Estimated by a model fitted to DFT

{"formula": "Ir", "sg": "Fm-3m", "case": "Cl migration by the vacancy mechanism, fcc, on Ir's site, paired with a vacancy of Ir", "xc": "ML-predicted r2SCAN meta-GGA", "migration barrier [eV]": 1.67}
{"formula": "WS2", "sg": "P63/mmc", "case": "Ta migration by the interstitial mechanism, bulk 2H, charge -1", "xc": "ML-r2SCAN meta-GGA", "migration barrier [eV]": 1.46}
{"formula": "fluorite-type calcium difluoride", "case": "Ca-vacancy-assisted migration of Ca-site Sn, q = -2", "xc": "surrogate r2SCAN meta-GGA", "migration barrier [eV]": 2.05}
{"formula": "InP", "sg": "F-43m", "case": "Sr migration by the vacancy mechanism, zinc-blende, on In's site, paired with a vacancy of In, charge -4", "xc": "surrogate HSE06 hybrid DFT", "migration barrier [eV]": 2.09}
{"formula": "garnet Y₃Al₅O₁₂", "case": "Ga interstitial migration, q = +1", "xc": "ML-predicted HSE06 hybrid DFT", "migration barrier [eV]": 0.61}
{"formula": "wurtzite aluminium nitride", "case": "Cr interstitial migration, q = +1", "xc": "estimated HSE06 hybrid DFT", "migration barrier [eV]": 2.12}
{"formula": "3C-carborundum", "case": "P interstitial migration, q = +5", "xc": "surrogate r2SCAN meta-GGA", "migration barrier [eV]": 4.04}
{"formula": "BeO", "sg": "P63mc", "case": "I migration by the interstitial mechanism, wurtzite, charge +3", "xc": "surrogate r2SCAN meta-GGA", "migration barrier [eV]": 2.53}
{"formula": "β-trisilicon tetranitride", "case": "Ga interstitial migration, q = +3", "xc": "estimated r2SCAN meta-GGA", "migration barrier [eV]": 0.11}
{"formula": "zinc-blende gallium monoarsenide", "case": "Hf interstitial migration, q = +1", "xc": "ML-estimated r2SCAN meta-GGA", "migration barrier [eV]": 1.78}
{"formula": "diamond-cubic elemental silicon", "case": "Y interstitial migration, q = +3", "xc": "ML-estimated HSE06 hybrid DFT", "migration barrier [eV]": 1.55}
{"formula": "rock-salt titanium(III) nitride", "case": "N-vacancy-assisted migration of N-site Cr", "xc": "estimated r2SCAN meta-GGA", "migration barrier [eV]": 4.34}
{"formula": "zinc-blende ZnSe", "case": "Ta interstitial migration, q = 0", "xc": "estimated r2SCAN meta-GGA", "migration barrier [eV]": 1.16}
{"formula": "diamond-cubic germanium", "case": "vanadium interstitial migration, q = +3", "xc": "estimated r2SCAN meta-GGA", "migration barrier [eV]": 0.98}
{"formula": "wurtzite zinc monoxide", "case": "Ni interstitial migration, q = 0", "xc": "ML-estimated r2SCAN meta-GGA", "migration barrier [eV]": 0.75}
{"formula": "LaAlO3", "sg": "R-3c", "case": "N migration by the interstitial mechanism, rhombohedral, charge -3", "xc": "ML-HSE06 hybrid DFT", "migration barrier [eV]": 1.61}